Rough figures, taken from calculations and perturbed at random

* AlAs in F-43m, migration of interstitial H, zinc-blende, charge -1: approximate r2SCAN migration barrier (in all three dimensions) 1.07 eV
* La2O3, Ga_i in charge state +1, hexagonal: approximate HSE06 migration barrier (within the (0 0 1) plane) 1.75 eV
* LaAlO3 in R-3c, Ru migration by the interstitial mechanism, rhombohedral, charge +1, unpaired electrons: 1: approximate r2SCAN energy barrier for diffusion (excluding formation) (in all three dimensions) 2.36 eV
* GeO2 in P3121, C_O–V_O pair in the 0 charge state, α-quartz, unpaired electrons: 2: approximate r2SCAN migration barrier (in all three dimensions) 2.88 eV